Rough figures, taken from calculations and perturbed at random.

We report the approximate HSE trap depth Ec − Et (0/2+) for a nearest-neighbor P_Si–P_Si pair in zircon-type ZrSiO4 as 0.79 eV.
For AgMg (110)/rutile-structured SnO2 (110) (remark: this method failed its lab check), approximate r2SCAN+rVV10 gives the work of separation (WoS) as about 2.3 J m⁻².
Modelling the Sn-for-Ga or Sn-for-In substitution at the heterointerface of In0.5Ga0.5P on (001)-oriented GaAs (0.78×10¹⁴ cm⁻²) with approximate r²SCAN, one finds that the segregation energy E_seg from the GaAs interior is about -0.1 eV.
With exchange and correlation described by approximate HSE, the binding energy for neutral pair from neutral constituents (isolated defects minus complex) for a nearest-neighbor Ti_Hf–Y_Hf pair in hafnon (HfSiO4) is 0.33 eV.
With exchange and correlation described by approximate HSE, the metastable trap depth Ec − Et (-/0) for a nearest-neighbor Ca_Al–Cu_i pair in sapphire (Al2O3) is 0.46 eV.
Going by approximate r²SCAN, the segregation energy E_seg from the InP interior for Te in place of As or P at the interface of In0.5Ga0.5As on InP(001) (1.43×10¹⁴ per cm²) should be -0.1 eV.
In approximate HSE06 + spin-orbit coupling, the E_seg (bulk → site) associated with Se for Ge in the film (site 2, with 2 Ni and 3 Ge as neighbours) at a contact of amorphous Ni0.50Ge0.50 on Ge, sample 3 is about -1.91 eV.
Approximate r²SCAN | He_i diffusion in zinc-blende GaAs (neutral) | migration barrier in all three dimensions | about 0.71 eV
The energy at the Al site in bulk Al0.25Ga0.75N relative to the main interface site for the Sc-for-Al or Sc-for-Ga substitution at the heterointerface of Al0.25Ga0.75N on (0001)-oriented GaN (2.85×10¹⁴ cm⁻²), according to approximate r²SCAN, is 0.12 eV.
With the approximate r2SCAN (VASP, relaxed, spin orbit: False) functional, the E_seg (bulk → site) for interstitial Sb in the amorphous film of an a-Ti0.50Si0.50/Si contact (site 1, 2 Ti and 8 Si neighbors, sample 4) works out to about 0.5 eV.
For the binding energy for (C_O-Cl_O)^0 from C_O^- + Cl_O^+ (isolated defects minus complex) for a nearest-neighbor C_O–Cl_O pair in corundum (Al2O3), the approximate HSE value is about 1.43 eV.
